Approximate values: calculated results with some random noise added.

The approximate HSE06 result for the binding energy Eb (energy released on pairing) for N_O (q = 0) + N_O (q = +4) ⇌ (N_O–N_O) (q = +4) of substitutional N on the O site neighboring substitutional N on the O site in rutile germanium(IV) oxide (P4₂/mnm, no. 136) (remark: the host may rearrange around N_O–N_O(+4); the host may rearrange around N_O(+4)) is 2.71 eV.
Applied to B on Al's site next to Si on Al's site in wurtzite AlN (P63mc), approximate HSE06 gives the binding energy Eb (energy released on pairing) for B_Al (q = 0) + Si_Al (q = -1) ⇌ (B_Al–Si_Al) (q = -1) as about 1.2 eV.
For vacancy-mediated Mg diffusion on the Ga sublattice in GaAs (gallium monoarsenide) (F4̄3m, no. 216, zinc-blende, q=-4) (remark: The guest and the vacancy have formal charges of one sign, so they may repel, and be kept together only by the definition; In r2SCAN a form with the empty site further from the guest, or the host further rearranged, lies up to 0.2 eV below the lowest compact form; The r2SCAN search in 216 sites also met a path whose top is at only about 1.8 eV), the approximate HSE06 energy of the highest-lying transition state in which the impurity atom moves is about 0.7 eV.
As for a Σ17(530) CSL boundary in Mo (second configuration) missing one host atom each at the expanded and compressed sites, the E_seg per defect with approximate r2SCAN comes out at about -3.23 eV.
Approximate HSE06 puts the E(impurity in Si₀.₅Ge₀.₅) − E(impurity in Si) for Mg substituting for Ge or Si at the Si₀.₅Ge₀.₅/Si(001) heterointerface (2D concentration of 1.69×10¹⁴ atoms per cm²) (remark: the alloy is an ordered stand-in) at about -0.7 eV.
The approximate r2SCAN with HSE06 band edges data give the electron injection barrier for a ZrIr₃ contact on Ga₂AsSb (110) (remark: this method failed its lab check) as about 0.23 eV.
The approximate HSE06 value of the metastable triple donor level (2+/3+) above Ev for C on O's site next to Zn on Ga's site in beta-Ga2O3 (C2/m) is 3.4 eV.
The bulk-to-site segregation energy for the S-on-Si defect in atomic layer 1 (site 1, next to 4 Si atoms) of the Si/amorphous Ti₀.₅₀Si₀.₅₀ junction, sample 20, according to approximate HSE06 + spin-orbit coupling, is about -1.32 eV.
At the approximate HSE06 level, the E_seg (from bulk Si) for the O interstitial at the interface between Si₀.₅Ge₀.₅ and the Si(111) substrate (2D concentration of 1.95×10¹⁴ atoms per cm²) (remark: the alloy is an ordered stand-in) is -0.26 eV.
The approximate r2SCAN number for the E_seg (from bulk Si) of the Na interstitial at the interface between Ge and the Si(110) substrate (2D concentration of 1.59×10¹⁴ atoms per cm²) is -0.46 eV.
Next is vacancy-mediated Re diffusion on the Mo sublattice in Mo (molybdenum) (Im3̄m, no. 229, bcc), where approximate r2SCAN puts the solute-vacancy binding energy (positive = attractive) at about 0.15 eV.
Within approximate r2SCAN+rVV10 with HSE06 band edges, the valence band lineup (TiO₂ measured from ZnSb₂O₆) for P42/mnm TiO2(100) on P42/mnm ZnSb2O6(100) comes to about 0.3 eV.
In the approximate r2SCAN description of F on O's site next to Sc on Hf's site in HfZrO4 (Pc, an ordered alloy), the lowest energy found at a separation of 3.55 Å relative to the nearest-neighbor pair (charge state 0) is about 0.26 eV.
Checked the approximate r2SCAN E_rel (Si site, Si₀.₇₅Ge₀.₂₅ interior, main interface site = 0) for Bi substituting for Ge or Si at the Si/Si₀.₇₅Ge₀.₂₅(001) interface (2D concentration of 1.66×10¹⁴ atoms per cm²) (remark: the alloy is an ordered stand-in) and got about 0.05 eV.
The predicted metastable triple acceptor level (3-/2-) below Ec for C on O's site next to La on Zr's site in monoclinic ZrO2 (P21/c), using approximate HSE06, is about 1.51 eV.
